A fitted model's guesses for real and hypothetical materials (not calculations).

LuGaO3 (P212121), (001) facet, from the bulk band edges by ML-HSE → IP 7.5 eV